Approximate values from a learned model for materials that may not exist

Compound	Symmetry	System	Method	Result
RaZn3Se8O20	P-3c1	-	ML-r2SCAN+rVV10	splitting of the top two valence bands 0.001 eV
LiMg7Pt24O48	Cmmm, orthorhombic	-	ML-DFT-r2SCAN	cell volume per atom 11.2 A^3/atom
Ag2MgSiSeS3	Cm, monoclinic	-	ML-DFT-r2SCAN	Froehlich coupling parameter of the electron polaron 0.60
C40H24S2	P-1	-	ML-r2SCAN+rVV10 shifted to the HSE06 gap	linear absorption coefficient (direct transitions, 589 nm) 2.7 per μm
Ra5B4TeO14	P4/mnc, tetragonal	-	ML-DFT-r2SCAN	estimated volume deformation potential of the band gap aV -2.82 eV
Rb3Ta2NF10	I4/mmm, tetragonal	-	ML-r2SCAN+rVV10 shifted to the HSE06 gap	linear absorption coefficient (direct transitions, 589 nm) 0.0 per μm
EuPd3S4	Pm-3n, cubic	-	ML-DFT-r2SCAN	product of electrical resistivity ρ and carrier mean free path λ 32.2 ×10⁻¹⁶ Ω m²
Tl6Co9MoF28	Pnma, orthorhombic	at 300 K	ML-r2SCAN+U	median mean free path of heat carriers 3.8 nm